Surrogate-model predictions

F-43m GaAs(111)A on P-3m1 La2O2S(0001)
functional: surrogate r²SCAN+rVV10
work of separation W_sep: 1.27 J m-2

Fm-3m Pt(111) on F-43m BAs(110)
functional: surrogate r²SCAN+rVV10
remark: this method failed a lab check: work of separation
work of separation W_sep: 2.96 J m-2

P63/mmc Mg(10-11) on Pm-3n W(111)
functional: surrogate r²SCAN+rVV10
work of separation W_sep: 3.26 J m-2

P63/mmc Ru(0001) on Pm-3m VIr3(111)
functional: surrogate r²SCAN+rVV10
work of separation W_sep: 6.25 J m-2

Ru5Si3(010)/Ti5Al2C3(0001) interface
functional: surrogate r²SCAN+rVV10
work of separation W_sep: 5.01 J m-2

NbAu2(10-11)/CdO(100) interface
functional: surrogate r²SCAN+rVV10
remark: this method failed a lab check: work of separation
work of separation W_sep: 2.04 J m-2

Ir(111) on BaWO4(001) (scheelite structure)
functional: surrogate r²SCAN+rVV10
remark: this method failed a lab check: a work of adhesion's change between two substrates
work of separation W_sep: 0.83 J m-2

NbIr(101)/Ge(100) interface
functional: surrogate r²SCAN+rVV10
remark: this method failed a lab check: work of separation
work of separation W_sep: 2.59 J m-2

I4/mmm TiH2(112) on P63/mmc Ru(10-10)
functional: surrogate r²SCAN+rVV10
work of separation W_sep: 3.68 J m-2

film of Ti(0001) on α-silicon nitride-structured Si3N4(0001)
functional: surrogate r²SCAN+rVV10
remark: this method failed its lab check
work of separation W_sep: 4.13 J m-2

YB4(100)/ThOTe(001) interface
functional: surrogate r²SCAN+rVV10
remark: this method failed a lab check: work of separation
work of separation W_sep: 0.78 J m-2

CuAu(001)/V(100) interface
functional: surrogate r²SCAN+rVV10
work of separation W_sep: 4.86 J m-2

PdCoO2(0001)/HfB12(110) interface
functional: surrogate r²SCAN+rVV10
work of separation W_sep: 5.36 J m-2

AlF3(11-20)/CdSnAs2(110) interface
functional: surrogate r²SCAN+rVV10
work of separation W_sep: 0.37 J m-2

Fm-3m LaBi(100) on P42/m PdS(001)
functional: surrogate r²SCAN+rVV10
remark: this method failed a lab check: work of separation
work of separation W_sep: 1.74 J m-2

Ir2P(100)/NaCl(100) interface
functional: surrogate r²SCAN+rVV10
remark: this method failed a lab check: work of separation
work of separation W_sep: 0.7 J m-2

Sc5Ge3(0001)/Ti(0001) interface
functional: surrogate r²SCAN+rVV10
work of separation W_sep: 3.42 J m-2

Hf5Ge3(10-10)/ZrW2(100) interface
functional: surrogate r²SCAN+rVV10
work of separation W_sep: 4.39 J m-2

Pt2Te3(0001)/CoGe(110) interface
functional: surrogate r²SCAN+rVV10
work of separation W_sep: 1.3 J m-2

NiSi2(111)/SrCaGe(100) interface
functional: surrogate r²SCAN+rVV10
remark: this method failed a lab check: work of separation
work of separation W_sep: 1.21 J m-2

FeB(110)/BeTe(100) interface
functional: surrogate r²SCAN+rVV10
remark: this method failed a lab check: work of separation
work of separation W_sep: 1.38 J m-2

TaO2(100)/Ni(100) interface
functional: surrogate r²SCAN+rVV10
work of separation W_sep: 2.21 J m-2

Na(100)/NdSe(100) interface
functional: surrogate r²SCAN+rVV10
work of separation W_sep: 0.57 J m-2

CoPt(001)/Ni2In3(10-10) interface
functional: surrogate r²SCAN+rVV10
work of separation W_sep: 3.47 J m-2